ML estimates for known or invented materials:

formula	symmetry	theory	ωp,min [eV]
Pr2Zr2Al2Pt3Rh	P-4	ML-DFT (r2SCAN)	1.9
Ti6PrAs2 (titanium praseodymium arsenide)	Fmm2	ML-DFT (r2SCAN)	1.3
SnHfCe2P	P4/mmm	ML-DFT (r2SCAN)	2.2
Sc2NiGe2 (scandium nickel germanide)	Pbam	ML-DFT (r2SCAN)	1.9
Nb4CuGe (niobium copper germanide)	P4/mcc	ML-DFT (r2SCAN)	2.6
intermetallic ScMn4AlFe4	Immm	ML-DFT (r2SCAN)	1.5
intermetallic YMg4	Cmcm	ML-DFT (r2SCAN)	3.6
intermetallic Ba5Zn4Al	P4/mmm	ML-DFT (r2SCAN)	3.4
Si6RuZn12	R-3	ML-DFT (r2SCAN)	2.8
La6YAg5	Cmmm	ML-DFT (r2SCAN)	2.2
Ca16La8P15 (calcium lanthanum phosphide)	R-3c	ML-r2SCAN+rVV10	0.6
Sc5Mn3Se (scandium manganese selenide)	P63/mcm	ML-DFT (r2SCAN)	1.1